Estimated by a model fitted to DFT

At the estimated r2SCAN+rVV10 level, F-43m AlAs(100) on Cmc21 Sr2Nb2O7(010) shows a work of interfacial separation of 1.07 J/m2.